rutile-type GeO₂(100)–Pb(111) interface
functional: ML-r2SCAN+rVV10
remark: this method failed a lab check
work of interfacial separation per unit area: 0.42 J m⁻²

TiC(110)–Pd(111) interface
functional: ML-r2SCAN+rVV10
remark: this method failed a lab check
work of interfacial separation per unit area: 4.56 J m⁻²

C54-type TiSi₂(001)–W(110) interface
functional: ML-r2SCAN+rVV10
remark: this method failed a lab check
work of interfacial separation per unit area: 4.81 J m⁻²

VC(001)–Ru(0001) interface
functional: ML-r2SCAN+rVV10
remark: this method failed a lab check
work of interfacial separation per unit area: 3.70 J m⁻²

Ni(111) on Mo2B(101) (CuAl2 structure)
functional: ML-r2SCAN+rVV10
remark: this method failed a lab check
work of interfacial separation per unit area: 4.70 J m⁻²

BaO-terminated BaZrO₃(001)–K(110) interface
functional: ML-r2SCAN+rVV10
remark: this method failed a lab check
work of interfacial separation per unit area: 0.30 J m⁻²

CaO(110)–W(110) interface
functional: ML-r2SCAN+rVV10
remark: this method failed a lab check
work of interfacial separation per unit area: 1.92 J m⁻²

BeO(101̄0)–Pt(111) interface
functional: ML-r2SCAN+rVV10
remark: this method failed a lab check
work of interfacial separation per unit area: 0.79 J m⁻²

TaSi₂(0001)–CuAu(101) interface
functional: ML-r2SCAN+rVV10
remark: this method failed a lab check
work of interfacial separation per unit area: 3.04 J m⁻²

TaC(110)–Ga(010) interface
functional: ML-r2SCAN+rVV10
remark: this method failed a lab check
work of interfacial separation per unit area: 3.10 J m⁻²

polar orthorhombic hafnia-type HfO₂(210)–Zn(0001) interface
functional: ML-r2SCAN+rVV10
remark: this method failed a lab check
work of interfacial separation per unit area: 0.83 J m⁻²

LaScO₃(001)–Ba(110) interface
functional: ML-r2SCAN+rVV10
remark: this method failed a lab check
work of interfacial separation per unit area: 0.92 J m⁻²

LaAlO₃(101̄0)–Pb(111) interface
functional: ML-r2SCAN+rVV10
remark: this method failed a lab check
work of interfacial separation per unit area: 0.47 J m⁻²

Ce(111) on AlF3(01−12) (rhombohedral trifluoride structure)
functional: ML-r2SCAN+rVV10
remark: this method failed a lab check
work of interfacial separation per unit area: 1.07 J m⁻²

NbC(001)–Sr(111) interface
functional: ML-r2SCAN+rVV10
remark: this method failed a lab check
work of interfacial separation per unit area: 1.42 J m⁻²

Ir(111) on YVO4(100) (zircon structure)
functional: ML-r2SCAN+rVV10
remark: this method failed a lab check
work of interfacial separation per unit area: 0.88 J m⁻²

Li₂CO₃(001)–V(110) interface
functional: ML-r2SCAN+rVV10
remark: this method failed a lab check
work of interfacial separation per unit area: 0.73 J m⁻²

HfC(001)–Ti(0001) interface
functional: ML-r2SCAN+rVV10
remark: this method failed a lab check
work of interfacial separation per unit area: 3.50 J m⁻²

LaScO₃(100)–TiAl(101) interface
functional: ML-r2SCAN+rVV10
remark: this method failed a lab check
work of interfacial separation per unit area: 1.77 J m⁻²

KCl(110)–Sn(100) interface
functional: ML-r2SCAN+rVV10
remark: this method failed a lab check
work of interfacial separation per unit area: 0.26 J m⁻²

Cu(111) on B-ended MgB2(0001) (aluminium diboride structure)
functional: ML-r2SCAN+rVV10
remark: this method failed a lab check
work of interfacial separation per unit area: 4.13 J m⁻²

NbSi₂(0001)–Ag(001) interface
functional: ML-r2SCAN+rVV10
remark: this method failed a lab check
work of interfacial separation per unit area: 2.25 J m⁻²

C49-type TiSi₂(001)–Cu(111) interface
functional: ML-r2SCAN+rVV10
remark: this method failed a lab check
work of interfacial separation per unit area: 3.10 J m⁻²

BaO-terminated BaTiO₃(001)–Co(0001) interface
functional: ML-r2SCAN+rVV10
remark: this method failed a lab check
work of interfacial separation per unit area: 0.76 J m⁻²